{"formula": "ordered Na0.5Li0.5NbTe2", "sg": "P-3m1, no. 164", "xc": "ML-r2SCAN+SOC", "valence spin splitting coefficient α [eV Å]": 0.000}
{"formula": "Be3ZnCd4Se4S4", "sg": "Cm, no. 8", "xc": "ML-r2SCAN+SOC", "valence spin splitting coefficient α [eV Å]": 0.111}
{"formula": "O", "sg": "Fddd, no. 70", "xc": "ML-r2SCAN+SOC", "valence spin splitting coefficient α [eV Å]": 0.000}
{"formula": "Mg3In2S6", "sg": "R3", "xc": "ML-r2SCAN+SOC", "valence spin splitting coefficient α [eV Å]": 0.099}
{"formula": "Na2CaZn10S4O28", "sg": "C2/c, no. 15", "xc": "ML-r2SCAN+SOC", "valence spin splitting coefficient α [eV Å]": 0.000}
{"formula": "thallium titanium fluoride (Tl2TiF6)", "sg": "Fm-3m, no. 225", "xc": "ML-r2SCAN+SOC", "valence spin splitting coefficient α [eV Å]": 0.000}
{"formula": "titanium tantalum palladium antimonide (Ti2TaPd3Sb3)", "sg": "Cc, no. 9", "xc": "ML-r2SCAN+SOC", "valence spin splitting coefficient α [eV Å]": 0.121}
{"formula": "beryllium thallium zinc oxide (Be3Tl4ZnO10)", "sg": "P21, no. 4", "xc": "ML-r2SCAN+SOC", "valence spin splitting coefficient α [eV Å]": 0.119}
{"formula": "LaTiNbO6", "sg": "P-31c", "xc": "ML-r2SCAN+SOC", "valence spin splitting coefficient α [eV Å]": 0.000}
{"formula": "LiGa(CO3)2", "sg": "R-3, no. 148", "xc": "ML-r2SCAN+SOC", "valence spin splitting coefficient α [eV Å]": 0.000}
{"formula": "cesium iridium sulfide (CsIrS2)", "sg": "R-3m, no. 166", "xc": "ML-r2SCAN+SOC", "valence spin splitting coefficient α [eV Å]": 0.000}
{"formula": "calcium aluminum antimonide (Ca5Al2Sb6)", "sg": "Pbam, no. 55", "xc": "ML-r2SCAN+SOC", "valence spin splitting coefficient α [eV Å]": 0.000}
{"formula": "CrMoH36C40", "sg": "P21/c, no. 14", "xc": "ML-r2SCAN+SOC", "valence spin splitting coefficient α [eV Å]": 0.000}
{"formula": "NaGa(CO3)2", "sg": "R-3, no. 148", "xc": "ML-r2SCAN+SOC", "valence spin splitting coefficient α [eV Å]": 0.000}
{"formula": "cesium sodium sulfide (CsNaS)", "sg": "P4/nmm, no. 129", "xc": "ML-r2SCAN+SOC", "valence spin splitting coefficient α [eV Å]": 0.000}
{"formula": "C8H7O2RbTe", "sg": "P21/c", "xc": "ML-r2SCAN+SOC", "valence spin splitting coefficient α [eV Å]": 0.000}
{"formula": "aluminum selenide (AlSe2)", "sg": "P-1, no. 2", "xc": "ML-r2SCAN+SOC", "valence spin splitting coefficient α [eV Å]": 0.000}
{"formula": "silver magnesium indium selenide (AgMg2InSe4)", "sg": "I-42m, no. 121", "xc": "ML-r2SCAN+SOC", "valence spin splitting coefficient α [eV Å]": 0.148}
{"formula": "HBrO3", "sg": "P21/c, no. 14", "xc": "ML-r2SCAN+SOC", "valence spin splitting coefficient α [eV Å]": 0.000}
{"formula": "FrCsNa2Nb2Tl2Se8", "sg": "P-1, no. 2", "xc": "ML-r2SCAN+SOC", "valence spin splitting coefficient α [eV Å]": 0.000}
{"formula": "barium strontium sulfide (Ba2SrS3)", "sg": "Immm, no. 71", "xc": "ML-r2SCAN+SOC", "valence spin splitting coefficient α [eV Å]": 0.000}
{"formula": "C9H7NS2", "sg": "P21/c, no. 14", "xc": "ML-r2SCAN+SOC", "valence spin splitting coefficient α [eV Å]": 0.000}
{"formula": "rubidium barium fluoride (Rb2Ba5F12)", "sg": "R-3m, no. 166", "xc": "ML-r2SCAN+SOC", "valence spin splitting coefficient α [eV Å]": 0.000}
{"formula": "Ba2LaAsO6", "sg": "C2/m, no. 12", "xc": "ML-r2SCAN+SOC", "valence spin splitting coefficient α [eV Å]": 0.000}